# Approximate values from a learned model for real and hypothetical materials (not simulated directly)

According to ML-r2SCAN meta-GGA, Sr6GeO8 in P-42m has a Young's modulus of 109 GPa. According to ML-r2SCAN+rVV10, Cu4Li3As in Im-3m has a Young's modulus of 96 GPa. According to ML-r2SCAN meta-GGA, SnAg2Sr in Fm-3m has a Young's modulus of 43.4 GPa. At the ML-r2SCAN meta-GGA level, Hf3Ca9N2 in P-3m1 shows a Young's modulus of 48.7 GPa. At the ML-r2SCAN meta-GGA level, Ta2LuB6 in R-3m shows a Young's modulus of 541 GPa. According to ML-r2SCAN meta-GGA, Co2TaTi in Pmn21 has a Young's modulus of 182 GPa. At the ML-r2SCAN meta-GGA level, Sn2La2O7 in Fd-3m shows a Young's modulus of 221 GPa. According to ML-r2SCAN meta-GGA, Mg4P2Te in Cmmm has a Young's modulus of 66 GPa. According to ML-r2SCAN meta-GGA, Sn4Ag14Sb5 in P4/mmm has a Young's modulus of 43.0 GPa. At the ML-r2SCAN meta-GGA level, AlCuNb3 in P213 shows a Young's modulus of 166 GPa. According to ML-r2SCAN meta-GGA, Pt2ZrZn in Fm-3m has a Young's modulus of 57 GPa. At the ML-r2SCAN meta-GGA level, Zn2Nb10N7 in Pm shows a Young's modulus of 332 GPa. At the ML-r2SCAN+rVV10 level, Ba4Sb3 in I-43d shows a Young's modulus of 38.5 GPa. According to ML-r2SCAN+rVV10, CsRb3Cu2P2 in Pm has a Young's modulus of 26.4 GPa. At the ML-r2SCAN meta-GGA level, Rh2GdCoCa6 in R3 shows a Young's modulus of 40.1 GPa. According to ML-r2SCAN+U, ZrNiZnO4 in Imma has a Young's modulus of 175 GPa. At the ML-r2SCAN meta-GGA level, BGeSe in Pmn21 shows a Young's modulus of 116 GPa. At the ML-r2SCAN+rVV10 level, LuPrSe3 in Pnma shows a Young's modulus of 93 GPa. At the ML-r2SCAN meta-GGA level, SnGaNi4Mn2 in P-3m1 shows a Young's modulus of 154 GPa. At the ML-r2SCAN meta-GGA level, TlYZr2Al4O12 in I-42m shows a Young's modulus of 211 GPa. At the ML-r2SCAN meta-GGA level, BaNb2O6 in P-31m shows a Young's modulus of 96 GPa. According to ML-r2SCAN meta-GGA, Ba2PtRhN2 in Pmmm has a Young's modulus of 117 GPa. According to ML-r2SCAN meta-GGA, C14H15NO2 in Aea2 has a Young's modulus of 12.8 GPa. At the ML-r2SCAN meta-GGA level, Zn5Pd6Co in Immm shows a Young's modulus of 155 GPa. At the ML-r2SCAN meta-GGA level, Mo2Ni21B6 in Fm-3m shows a Young's modulus of 264 GPa. At the ML-r2SCAN meta-GGA level, Ga3Be2Y in Cmcm shows a Young's modulus of 138 GPa. According to ML-r2SCAN meta-GGA, Sr2ZrNbO6 in C2/m has a Young's modulus of 194 GPa. According to ML-GGA-PBEsol, ZrCo2O6 in P-31m has a Young's modulus of 271 GPa. According to ML-r2SCAN meta-GGA, Al5SbSe5 in Pm-3m has a Young's modulus of 102 GPa. At the ML-GGA-PBEsol level, Be4Ti3ScGe4 in P-3m1 shows a Young's modulus of 237 GPa. At the ML-r2SCAN+rVV10 level, Rb3Sb2Br9 in P-3m1 shows a Young's modulus of 18.5 GPa. At the ML-r2SCAN+rVV10 level, ordered PdSb0.5P0.5 in P212121 shows a Young's modulus of 98 GPa.